Surrogate-model predictions

2H-MoS2, pair made of tungsten incorporated on the molybdenum sublattice and strontium incorporated on the molybdenum sublattice (W_Mo–Sr_Mo) by ML-HSE06 hybrid DFT (remark: shallow levels aren't counted) → (-/2-) thermodynamic transition level above the valence band edge 0.7 eV
ordered zinc-blende In0.5Ga0.5As in P-4m2, scandium diffusing interstitially, 3+ charge state by ML-r2SCAN meta-GGA → migration barrier 1.22 eV
rutile TiO2 in P42/mnm, silicon diffusing interstitially, neutral charge state by estimated r2SCAN meta-GGA → migration barrier 0.81 eV
tetragonal SrTiO3 in I4/mcm, Ag on Sr's site next to La on Sr's site by surrogate HSE06 hybrid DFT (remark: shallow levels aren't counted) → (+/0) thermodynamic transition level above the valence band edge 0.65 eV
ordered Hf0.5Zr0.5O2 in Pc, pair made of sodium incorporated on the hafnium sublattice and copper incorporated on the hafnium sublattice (Na_Hf–Cu_Hf), chemically ordered alloy by ML-predicted HSE06 hybrid DFT (remark: shallow levels aren't counted) → (2-/3-) thermodynamic transition level above the valence band edge 1.93 eV
rutile GeO2 in P42/mnm, Cu on Ge's site next to a vacancy of Ge by ML-predicted HSE06 hybrid DFT → complex binding energy (energy cost of separating the pair) for (Cu_Ge–V_Ge)′ formed from Cu_Ge′ + V_Ge^{×} 1.46 eV
zinc-blende GaAs in F-43m, Mg on Ga's site next to Ta on Ga's site by ML-estimated HSE06 hybrid DFT → complex binding energy (energy cost of separating the pair) for (Mg_Ga–Ta_Ga)^{•} formed from Mg_Ga′ + Ta_Ga^{••} 0.56 eV
α-Al2O3 in R-3c, pair made of tin incorporated on the aluminum sublattice and silicon incorporated on the aluminum sublattice (Sn_Al–Si_Al) by surrogate HSE06 hybrid DFT (remark: shallow levels aren't counted) → (2-/4-) thermodynamic transition level above the valence band edge 8.09 eV